Surrogate-model predictions

{"compound": "P4/mbm Ta3B2(111) on Fm-3m Al(100)", "method": "ML-estimated r²SCAN+rVV10", "work of separation per unit area [J/m2]": 3.7}
{"compound": "Pnma Ca₂Si(001)/R-3c AlF₃(01-12)", "method": "ML-estimated r²SCAN+rVV10", "work of separation per unit area [J/m2]": 0.8}
{"compound": "Fd-3m YNi₂(100)/P4/mmm K₂PtCl₄(001)", "method": "ML-estimated r²SCAN+rVV10", "remark": "this method failed a lab check: work of separation", "work of separation per unit area [J/m2]": 2.1}
{"compound": "F-43m TiPtGe(110)/Fm-3m SnF₃(100)", "method": "ML-estimated r²SCAN+rVV10", "work of separation per unit area [J/m2]": 1.2}
{"compound": "Fm-3m ZrC(100)/P6/mmm LaCu₂(10-11)", "method": "ML-estimated r²SCAN+rVV10", "work of separation per unit area [J/m2]": 2}
{"compound": "P4/nmm ThOS(001)/I4₁/amd BaCu₂O₂(001)", "method": "ML-estimated r²SCAN+rVV10", "work of separation per unit area [J/m2]": 1.1}
{"compound": "P21/m Ta2Se3(10-1) on Fd-3m Si(100)", "method": "ML-estimated r²SCAN+rVV10", "remark": "this method failed a lab check: work of separation", "work of separation per unit area [J/m2]": 0.9}
{"compound": "P-6m2 TaN(10-10)/P-3m1 Ta₂C(10-10)", "method": "ML-estimated r²SCAN+rVV10", "work of separation per unit area [J/m2]": 3.9}